Estimated by a model fitted to DFT

Calculations on interstitial Ga beside Be substituting for Ga in wurtzite GaN (P63mc) with estimated HSE06 yield a fixed-charge binding energy for Be_Ga(-1) + Ga_i(+1) → Be_Ga–Ga_i(0) of 2.3 eV.
With ML-HSE06, we obtain for Mg substituting for B beside As at a N site in c-BN a binding energy (Fermi level at the conduction band's bottom) of -0.7 eV.
Calculations on substitutional C on the Al site next to the Li_Al substitutional defect in α-Al2O3 with ML-HSE06 yield a neutral-state association energy of 5.2 eV.
Calculations on a complex of a Mn_i interstitial and interstitial N in wurtzite AlN (P63mc) with estimated HSE06 yield a binding energy evaluated at mid-gap of 2.26 eV.
With surrogate HSE06, we obtain for a single Ni interstitial and the As-on-C substitution side by side in 4H-SiC a binding energy for As_C(+1) + Ni_i(0) → As_C–Ni_i(+1) of 0.16 eV.
Calculations on one Sr atom in place of a host Hf atom with Ca at a site normally held by Hf as its nearest neighbour in HfO2 (Pca21) with surrogate HSE06 yield a charge-conserving binding energy for Ca_Hf(-2) + Sr_Hf(-2) → Ca_Hf–Sr_Hf(-4) of -0.6 eV.
Calculations on the nearest-neighbour configuration of one N atom in an interstitial position and N substituting for O in α-quartz SiO2 with ML-predicted HSE06 yield a fixed-charge binding energy (q = 0) of 2.66 eV.
With estimated HSE06, we obtain for substitutional Si on the Ga sublattice beside Nb at a Ga site in beta-Ga2O3 (C2/m) a binding energy (attraction positive) for Nb_Ga(0) + Si_Ga(+1) → Nb_Ga–Si_Ga(+1) of 0.01 eV.
With ML-estimated HSE06, we obtain for a nearest-neighbor pair of interstitial Co and Au on the Si site in diamond cubic Si a binding energy (positive if they attract) (Fermi level at the conduction band's bottom) of 1.36 eV.
With surrogate HSE06, we obtain for a complex of Mg on the Ga sublattice and Ca occupying one Ga site at nearest-neighbour separation in zinc-blende GaAs (F-43m) a binding energy (positive if they attract) (Ca_Ga(-1) + Mg_Ga(-1) → Ca_Ga–Mg_Ga(-2)) of -0.33 eV.
Calculations on a complex of Y substituting for Zr and a Cu interstitial in monoclinic ZrO2 with ML-estimated HSE06 yield a binding energy for all-neutral constituents of 4.57 eV.